| formula | symmetry | method | lowest plasmon energy [eV] |
|---|---|---|---|
| La4CoGa | C2/c, monoclinic | ML-r2SCAN | 11.3 |
| Ba2SrCdN4 | P2/m, monoclinic | ML-r2SCAN | 5.7 |
| SrAg4 | C2/m, monoclinic | ML-r2SCAN | 6.5 |
| TiRu3Ga2 | P4/mmm, tetragonal | ML-r2SCAN | 19.3 |
| Al2W2Mn | I4/mmm | ML-r2SCAN | 21.2 |
| Ti2CrZn | Fm-3m | ML-r2SCAN | 15.3 |
| Sr2Pd4Si3As | P-4m2 | ML-r2SCAN | 14.2 |
| Dy2B4Sb | Immm, orthorhombic | ML-r2SCAN | 17.3 |